amorphous Co77Si23 oxide | ML-DFT (r2SCAN) (remark: a learned potential made the glass) | static dielectric constant 10.4